Estimated by a model fitted to DFT

| Crystal | Space group | System | Theory | Result |
|---|---|---|---|---|
| h-BN | P63/mmc | barium substituting for boron next to a Si_B substitution | surrogate HSE06 | binding energy (positive if they attract) (Fermi level at the valence band's top) 0.19 eV |
| monoclinic Ga2O3 | - | Ga_O-V_O pair | ML-HSE06 | E_B (neutral) 1 eV |
| crystalline InGaZnO4, with Ga and Zn ordered in rows | - | Al on Zn's site next to Ti on In's site | estimated HSE06 | complex binding energy with E_F at the valence band's top -0.26 eV |
| hexagonal La2O3 | - | Si on O's site next to interstitial Li | ML-predicted HSE06 | pair binding energy (Si_O(-1) + Li_i(+1) → Si_O–Li_i(0)) 0.46 eV |
| zinc-blende GaAs | - | C_As substitution next to an extra, interstitial Ga atom | estimated HSE06 | fixed-charge binding energy for C_As(-1) + Ga_i(+1) → C_As–Ga_i(0) 0.83 eV |
| cubic CaF2 | - | substitutional N on the F sublattice beside Hf in place of one Ca atom | ML-estimated HSE06 | complex binding energy with E_F at mid-gap 2.84 eV |
| α-quartz SiO2 | - | Al on Si's site next to interstitial Be | estimated HSE06 | energy gain upon Al_Si(-1) + Be_i(+2) → Al_Si–Be_i(+1) 2.89 eV |
| 2H-WS2 | - | Br-on-S substitution adjacent to an empty W lattice site | ML-estimated HSE06 | binding energy of the pair in charge state 0 1.26 eV |
| α-Al2O3 | R-3c | nearest-neighbour pair of Li on the Al sublattice and C on the Al sublattice | ML-HSE06 | fixed-charge binding energy for C_Al(+1) + Li_Al(+1) → C_Al–Li_Al(+2) 1.34 eV |
| wurtzite AlN | - | nearest-neighbor pair of P in place of one N atom and Mo in place of one Al atom | ML-estimated HSE06 | fixed-charge binding energy for Mo_Al(+2) + P_N(0) → Mo_Al–P_N(+2) 0.72 eV |
| monoclinic ZrO2 | - | Mo-on-Zr substitution and Mg substituting for Zr on neighbouring sites | ML-predicted HSE06 | pair binding energy (Mg_Zr(-2) + Mo_Zr(0) → Mg_Zr–Mo_Zr(-2)) 0.13 eV |
| Hf0.5Zr0.5O2 in hafnia's polar orthorhombic form, with Hf and Zr in alternate (001) planes | - | first-neighbour pair formed by an empty Hf lattice site and the Li-on-Hf substitution | surrogate HSE06 | association energy for Li_Hf(-3) + v_Hf(-2) → Li_Hf–v_Hf(-5) 0.12 eV |
| 3C-SiC | - | F_Si-S_C pair | ML-HSE06 | binding energy at E_F = the valence band's top -0.37 eV |
| diamond-cubic Ge | Fd-3m | complex of interstitial chlorine and a germanium atom at an interstitial site | ML-predicted HSE06 | binding energy (positive if they attract) (Cl_i(+1) + Ge_i(0) → Cl_i–Ge_i(+1)) 1.09 eV |
| bulk 2H-MoS2 | - | Lu on Mo's site next to Ti on Mo's site | ML-predicted HSE06 | complex binding energy for total charge -1 0.2 eV |
| monoclinic HfO2 | - | one Sc atom in place of a host Hf atom with Be occupying one Hf site as its nearest neighbour | ML-estimated HSE06 | binding energy at E_F = the conduction band's bottom -0.24 eV |